Machine-learning estimates for materials that may not exist (not first-principles results):

With ML-r2SCAN+U, we obtain for paired Li-on-Mo and Mo-on-Li antisites in lithium vanadium molybdenum fluoride LiVMoF₆ in P-31c (charge: 0) an energy to exchange two nearby atoms of 1.54 eV.

With ML-r2SCAN+rVV10, we obtain for As and Al on each other's sites in AlAsSe3 in P-4n2 (charge: 0) an energy to exchange two nearby atoms of 0.87 eV.

With ML-r2SCAN, we obtain for paired Ru-on-In and In-on-Ru antisites in samarium indium ruthenium oxide Sm₁₄In₇Ru₃O₃₆ in P2₁/c (charge: 0) an energy to exchange two nearby atoms of 0.17 eV.

With ML-r2SCAN, we obtain for paired Ga-on-Au and Au-on-Ga antisites in Au-Ga compound Au₃Ga in Pmmn (charge: 0) an energy to exchange two nearby atoms of 0.41 eV.

Calculations on paired Bi-on-Li and Li-on-Bi antisites in lithium bismuth telluride Li₅BiTe in P6₃/mmc (charge: 0) with ML-r2SCAN+rVV10 yield an energy to exchange two nearby atoms of 3.40 eV.

Calculations on paired Te-on-Ca and Ca-on-Te antisites in Ca₂₁La₇PuB₂Te₇ in Pm-3m (charge: 0) with ML-r2SCAN yield an energy to exchange two nearby atoms of 2.09 eV.

With ML-r2SCAN, we obtain for paired Ga-on-Y and Y-on-Ga antisites in yttrium gallium selenide Y₃GaSe₆ in Cmc2₁ (charge: 0) an energy to exchange two nearby atoms of 1.99 eV.

With ML-r2SCAN, we obtain for paired Sn-on-Ca and Ca-on-Sn antisites in Ca-Ga-Sn compound CaGaSn in P6₃/mmc (charge: 0) an energy to exchange two nearby atoms of 2.72 eV.